Estimates, from a fitted model

compound | ML-estimated atomic volume [Å^3]
HC4BrN2O2 13.8
AgH2O2ICsF3 16.6
Sr1.84La0.16RhO4 13.9
AgGe5O4N2H6Cl 13.8
Na4GeH28S4O14 10.5
Cs2Sn(ZrSe3)2 32
AlFeMo6H38O40 10.0
RbSbSeO4F2 16.5
H5PtC2Br (Pbca) 12.0
Te2H8SeN4O4 (P-1) 12.2
Zr10H22Cl4S2Ba 11.9
AgH8MoN7O2P2 10.3
Cu8Ag2I6S7 23
Rb2NaPO4 16.2
ReH5C5BrIO4 (P-1) 14.4
TlCuInGaTe4 30
BeLa(CoO3)2 (P4/mmm) 9.7
Ca0.3Mg2.7N2 12.3
TbHTeO5 11.5
AgZn3O2 13.5
In7Co3ClO13 12.9
NaFeAsO4F 12.3
Ba2LiGeF4H 16.1
In2Sb2H16C4S7As2 15.5
La4CuPSe8Cl3 26
LiAlSn 22
Ba3In15Sb2 29
Lu3MnBi5 27
Rb4PbO4 23
In3FeO 18.1
Na2CdTiO4 12.6
ZrB3 9.7